To the reader: each result here is what a machine-learned model estimates the named functional would give, not a calculation or measurement. Some random noise has been added.

If you need the binding energy (positive if they attract) (between neutral defects) for As on Si's site next to Be on Ge's site in zinc-blende SiGe (F-43m, an ordered alloy), ML-estimated DFT-HSE06 gives about 1.7 eV.
In ML-estimated DFT-HSE06, the binding energy (positive if they attract) (between neutral defects) associated with the (Mn_{Si} + Sᵢ) complex in zincblende SiGe (#216, chemically ordered alloy) is about 1.4 eV.
We report the ML-estimated DFT-r2SCAN segregation energy (best interface site versus semiconductor bulk, negative values favour pile-up) for an interstitial Ru atom at the interface between Ru (hcp) and Ge(001) (remark: an idealized interface) as -2.9 eV.
According to ML-estimated DFT-HSE06, the binding energy (positive if they attract) (between neutral defects) for the Br–Hf complex (Br_{Ge}–Hf_{i}) in zincblende SiGe (an ordered alloy) equals 2.24 eV.
The ML-estimated DFT-r2SCAN data give the segregation energy (final minus initial energy as the dopant leaves the semiconductor interior for the best interface site) for an extra Cu atom between lattice sites at the buried interface of a-Al0.9Mg0.1O1.45-covered SiGe(001) (remark: an idealized interface; a learned potential made the glass) as about -0.8 eV.
Note that the ML-estimated DFT-HSE06 pairwise binding energy for Nb substituting for Te and an extra Cl atom on the monolayer side by side in 1L MoTe2 (remark: all defects neutral) is about 3.0 eV.
The ML-estimated DFT-HSE06 pair binding energy (energy of the isolated neutral defects minus that of the neutral pair) for a complex of Ba substituting for Mo and the Te_S substitutional defect at nearest-neighbour separation in 1L MoS2 is 0.23 eV.
The ML-estimated DFT-r2SCAN functional places the dopant segregation energy (best interface site relative to the semiconductor interior, negative if the interface is preferred) for B at a site normally held by Ge at the boundary between Ge(001) and a film of YPb3 (relaxed from COD 1522335) (remark: an idealized interface) at about -0.77 eV.
The ML-estimated DFT-HSE06 functional places the binding energy of the complex for neutral defects (positive if bound) for the O_Si–Zn_Si center in zincblende Si₀.₅Ge₀.₅ (ordered alloy) at 1.43 eV.
The ML-estimated DFT-HSE06 result for the Eb (> 0 is attractive) for neutral pair from neutral constituents of a substitutional scandium impurity at the germanium site complexed with a platinum interstitial in zincblende SiGe (ordered alloy phase) is about 3.2 eV.
Going by ML-estimated DFT-HSE06, the binding energy (positive if they attract) (between neutral defects) for a complex of B at the Mg position and Sb at the O position in rock-salt magnesia should be 6.3 eV.
As for C49-type TiSi2(001) covered first with 9.5 atoms of Al per square nanometre and then with Sn(100) (remark: not checked against measurements), the work of separation with ML-estimated DFT-r2SCAN comes out at about 1.2 J/m².
The separation energy per unit area (after relaxation, impurity kept on the side that minimizes the energy) for VSi2(11-21) coated with Ag(111), with a sheet density of 7.6e14 O atoms per cm² at the boundary (remark: this method has passed no lab check, and failed one on pairs that react), according to ML-estimated r2SCAN+rVV10, is 1.10 J/m².
With ML-estimated DFT-r2SCAN, the relaxed separation energy per unit area for the Ga(010)/Sr-ended SrVO3(001) boundary decorated with 4.1 atoms/nm² of H (remark: not checked against measurements) is 0.46 J/m².
Within ML-estimated DFT-HSE06, the pairing energy (neutral pair from neutral constituents, positive means attraction) for the Cu_Hf–Ti_i pair in m-HfO2 comes to about 7.32 eV.
ML-estimated DFT-HSE06 binding energy E$_{b}$ for neutral pair from neutral constituents (isolated defects minus complex) for Cr on Cd's site next to interstitial F in zinc-blende CdTe (F-43m): 2.4 eV.
What does ML-estimated DFT-HSE06 give for the binding energy (positive if they attract) (between neutral defects) of the Crᵢ–Sc(Al) center in θ-aluminum oxide? about 0.52 eV.
